Estimates from a network trained on simulations for possibly hypothetical materials (not first-principles results):

ordered Sc2Mo0.75W2.25O12 (R3m, #160)
functional: ML-DFT (r2SCAN)
optical dielectric constant: 3.15